Surrogate-model predictions:

rhombohedral DyGeTe3 (space group R-3) by ML-r2SCAN+rVV10 and r2SCAN => hole Frohlich coupling 0.74
monoclinic BaNa2O12Ta2V2 (space group C2/c) by ML-r²SCAN => hole Frohlich coupling 7.3
triclinic C12H12I2CdN2O2 (space group P-1) by ML-r2SCAN+rVV10 and r2SCAN => hole Frohlich coupling 3.7
trigonal zinc palladium fluoride (Zn2PdF6) (space group P-31m) by ML-r²SCAN => hole Frohlich coupling 7.6
monoclinic Bi2O2Ra2Se3 (space group C2/m) by ML-r2SCAN+rVV10 and r2SCAN => hole Frohlich coupling 2.18
rhombohedral potassium thulium telluride (KTmTe2) (space group R-3m) by ML-r2SCAN+rVV10 and r2SCAN => hole Frohlich coupling 1.44
tetragonal lithium gallium chromium selenide (Li2GaCrSe4) (space group I-42m) by ML-r²SCAN => hole Frohlich coupling 1.15
monoclinic Ge2Na4O11SrZr2 (space group P21) by ML-r²SCAN => hole Frohlich coupling 8.0